Estimated by a model fitted to DFT

ML-estimated r2SCAN+rVV10 gives P-43m Cu3NbS4(100) on I4/mmm K2MgH4(001) a work of separation of 0.82 J/m².

ML-estimated r2SCAN+rVV10 predicts that a cubic Pd₃Sn(111)/fcc Co(111) stack has a work of separation of 3.18 J/m².